Machine-learning estimates, not calculations

compound	functional	remark	result
film of Fm-3m SnTe (110) on P4_2/mnm MgF2 (110)	ML-estimated r2SCAN+rVV10	-	work of interfacial separation 0.39 J/m^2
film of P4_2/n Nb3Si (110) on Pm-3m TbHg (110)	ML-estimated r2SCAN+rVV10	-	work of interfacial separation 3.05 J/m^2
Fm-3m NdSe(100) on Pm-3n Mo3Ga(110)	ML-estimated r2SCAN+rVV10	-	work of interfacial separation 2.49 J/m^2
Ba(110) on Re-ended ReB2(0001) (rhenium diboride structure)	ML-estimated r2SCAN+rVV10	this method has passed no lab check, and failed one on pairs that react	work of separation (WoS) 2.11 J/m^2
NbC (110)/Pb (111) interface	ML-estimated r2SCAN+rVV10	this method has passed no lab check, and failed one on pairs that react	work of separation (WoS) 1.96 J/m^2
film of I4_1/amd Sn (100) on Fm-3m LaH2 (110)	ML-estimated r2SCAN+rVV10	-	work of interfacial separation 1.3 J/m^2
film of P4_2/mnm TaO2 (110) on P6_3/mmc BN (0001)	ML-estimated r2SCAN+rVV10	this method failed a lab check: work of separation	work of interfacial separation 0.37 J/m^2
film of I4/mcm Pt3Ge (211) on P4/mmm FePt (100)	ML-estimated r2SCAN+rVV10	-	work of interfacial separation 4.05 J/m^2
film of Cmcm ScGe2 (010) on R-3c NaNO3 (11-20)	ML-estimated r2SCAN+rVV10	this method failed a lab check: work of separation	work of interfacial separation 1.21 J/m^2
I4/mmm Ca4Bi2O(001) on Fm-3m NaBr(100)	ML-estimated r2SCAN+rVV10	-	work of interfacial separation 0.32 J/m^2
film of P4/mbm YB4 (110) on P6_3/mmc Ti2InN (0001)	ML-estimated r2SCAN+rVV10	-	work of interfacial separation 4.5 J/m^2
film of Fm-3m CoSi2 (111) on Fm-3m Ca (111)	ML-estimated r2SCAN+rVV10	-	work of interfacial separation 3.04 J/m^2
film of Fd-3m YNi2 (111) on Pm-3m HoRh (110)	ML-estimated r2SCAN+rVV10	-	work of interfacial separation 2.73 J/m^2
film of Pm-3m AuZn (100) on P-3m1 SiTe2 (0001)	ML-estimated r2SCAN+rVV10	-	work of interfacial separation 1.29 J/m^2
film of P2_1/m TiS3 (001) on R-3 CaPtF6 (01-12)	ML-estimated r2SCAN+rVV10	-	work of interfacial separation 0.25 J/m^2
P63/mmc Nb2AlC(0001) on Pna21 ZnGeN2(100)	ML-estimated r2SCAN+rVV10	this method failed a lab check: work of separation	work of interfacial separation 4.03 J/m^2